Surrogate-model predictions

Calculations on a film of tantalum disilicide (10$\bar{1}$0) on Pd$_3$Sn(100) with ML-r²SCAN+rVV10 yield an ideal work of separation of 4 J/m^2. Calculations on a film of YPt$_3$(110) on Sr$_3$SiO(100) with ML-r²SCAN+rVV10 (remark: this method failed a lab check: work of separation) yield an ideal work of separation of 2.7 J/m^2. Calculations on a film of TaNi$_2$(110) on niobium-tin(111) with ML-r²SCAN+rVV10 yield an ideal work of separation of 4.45 J/m^2. Calculations on a film of hexagonal cobalt(10$\bar{1}$1) on discandium carbide (0001) with ML-r²SCAN+rVV10 yield an ideal work of separation of 3.53 J/m^2. Calculations on Fm-3m Al(110) on P63/mmc SrAgP(0001) with ML-r²SCAN+rVV10 (remark: this method failed a lab check: work of separation) yield an ideal work of separation of 1.5 J/m^2. With ML-r²SCAN+rVV10, we obtain for P4/mbm V3B2(110) on Pm-3m HfIr3(100) an ideal work of separation of 6.31 J/m^2. Calculations on a film of vanadium monoboride (010) on lanthanum bismuthide (100) with ML-r²SCAN+rVV10 yield an ideal work of separation of 2.13 J/m^2. With ML-r²SCAN+rVV10, we obtain for a film of PdCu$_3$(110) on barium zinc fluoride (010) (remark: this method failed a lab check: work of separation) an ideal work of separation of 0.54 J/m^2. Calculations on a film of yttrium fluorosulfide (0001) on yttrium fluoride (101) with ML-r²SCAN+rVV10 yield an ideal work of separation of 1.07 J/m^2. Calculations on a film of thorium monotelluride (110) on Ni$_2$In$_3$(0001) with ML-r²SCAN+rVV10 yield an ideal work of separation of 1.73 J/m^2. Calculations on a film of CoGa(110) on Cu$_2$CdSiS$_4$(010) with ML-r²SCAN+rVV10 (remark: this method failed a lab check: work of separation) yield an ideal work of separation of 1.04 J/m^2. With ML-r²SCAN+rVV10, we obtain for a film of rubidium calcium fluoride (110) on PbTi$_3$O$_7$(100) an ideal work of separation of 0.62 J/m^2. Calculations on a film of Ti$_3$Se$_4$(10$\bar{1}$0) on nickel subsulfide (01$\bar{1}$2) with ML-r²SCAN+rVV10 yield an ideal work of separation of 2.09 J/m^2. With ML-r²SCAN+rVV10, we obtain for P63/mmc Al5C3N(0001) on P6322 BaAl2O4(0001) an ideal work of separation of 1.58 J/m^2. With ML-r²SCAN+rVV10, we obtain for P6/mmm YSi2(10-10) on Fm-3m SrF2(110) (remark: this method failed a lab check: work of separation) an ideal work of separation of 0.29 J/m^2. Calculations on a film of Ir$_4$Si$_5$(10$\bar{1}$) on strontium fluoride (111) with ML-r²SCAN+rVV10 (remark: this method failed a lab check: work of separation) yield an ideal work of separation of 0.6 J/m^2.